Si10H14N2O3 [P-1, #2] by ML-r²SCAN+SOC => valence-band spin-splitting strength αv 0.000 eV Å
CsHg2VCl8 [P-1, #2] by ML-r²SCAN+SOC => valence-band spin-splitting strength αv 0.000 eV Å
K2Hf2S5 [C2/m] by ML-r²SCAN+SOC => valence-band spin-splitting strength αv 0.000 eV Å
C16H28F2NiO10Te4 [P-1, #2] by ML-r²SCAN+SOC => valence-band spin-splitting strength αv 0.000 eV Å
CsNa(BH4)2 [R-3m, #166] by ML-r²SCAN+SOC => valence-band spin-splitting strength αv 0.000 eV Å
Ca2S3 [P21/m, #11] by ML-r²SCAN+SOC => valence-band spin-splitting strength αv 0.000 eV Å
NH4AlLaV2O8(OH) [P21/c] by ML-r²SCAN+SOC => valence-band spin-splitting strength αv 0.000 eV Å
YTaO4 [P21/c] by ML-r²SCAN+SOC => valence-band spin-splitting strength αv 0.000 eV Å
KScF4 [Cmcm, #63] by ML-r²SCAN+SOC => valence-band spin-splitting strength αv 0.000 eV Å
Na2Be2Si3O9 [Pnma, #62] by ML-r²SCAN+SOC => valence-band spin-splitting strength αv 0.000 eV Å
Se9H9F5O [C2/m, #12] by ML-r²SCAN+SOC => valence-band spin-splitting strength αv 0.000 eV Å
C28H20S6Ru4 [P-1, #2] by ML-r²SCAN+SOC => valence-band spin-splitting strength αv 0.000 eV Å
CaMg3SnN4 [I41/a, #88] by ML-r²SCAN+SOC => valence-band spin-splitting strength αv 0.000 eV Å
LiCu2TcO4 [I-42m, #121] by ML-r²SCAN+SOC => valence-band spin-splitting strength αv 0.115 eV Å
Lu2Tl2CrO6 [Pnma, #62] by ML-r²SCAN+SOC => valence-band spin-splitting strength αv 0.000 eV Å
PdGaF4 [C2/c, #15] by ML-r²SCAN+SOC => valence-band spin-splitting strength αv 0.000 eV Å
Ba6Pa2CdSb8 [P21, #4] by ML-r²SCAN+SOC => valence-band spin-splitting strength αv 0.237 eV Å
Mg2InH5 [I4mm, #107] by ML-r²SCAN+SOC => valence-band spin-splitting strength αv 0.105 eV Å
Cs3As [P63/mmc, #194] by ML-r²SCAN+SOC => valence-band spin-splitting strength αv 0.000 eV Å
Rb2KTlF6 [C2/m] by ML-r²SCAN+SOC => valence-band spin-splitting strength αv 0.000 eV Å
Hg3Ga2Se6 [R3, #146] by ML-r²SCAN+SOC => valence-band spin-splitting strength αv 0.272 eV Å
In2HfBr5Cl [I4mm] by ML-r²SCAN+SOC => valence-band spin-splitting strength αv 0.110 eV Å
Na3Y3TeO8 [R-3m, #166] by ML-r²SCAN+SOC => valence-band spin-splitting strength αv 0.000 eV Å
Rb2KIrO6 [Fm-3m, #225] by ML-r²SCAN+SOC => valence-band spin-splitting strength αv 0.000 eV Å
Rb2Na2HgBi2 [R-3m, #166] by ML-r²SCAN+SOC => valence-band spin-splitting strength αv 0.000 eV Å
CaN2I2 [C2/m, #12] by ML-r²SCAN+SOC => valence-band spin-splitting strength αv 0.000 eV Å
Sr5Lu4TeO14 [P4/mnc, #128] by ML-r²SCAN+SOC => valence-band spin-splitting strength αv 0.000 eV Å
K2Na14Zr3O14 [Immm] by ML-r²SCAN+SOC => valence-band spin-splitting strength αv 0.000 eV Å
Rb2Ra2SrCu2P2S9 [P-43m, #215] by ML-r²SCAN+SOC => valence-band spin-splitting strength αv 0.031 eV Å
C13H11F6N4As [P21/m] by ML-r²SCAN+SOC => valence-band spin-splitting strength αv 0.000 eV Å
KNb2O5F [P4/mmm] by ML-r²SCAN+SOC => valence-band spin-splitting strength αv 0.000 eV Å
Cs4Na2Cu3Ag3Se6 [Ibam, #72] by ML-r²SCAN+SOC => valence-band spin-splitting strength αv 0.000 eV Å